ML estimates for known or invented materials.

ML-DFT (r2SCAN) run on cubic Pt3Pb [Pm-3m], neutral Pt vacancy defect, at the Pt-rich extreme finished: E_f = 0.1 eV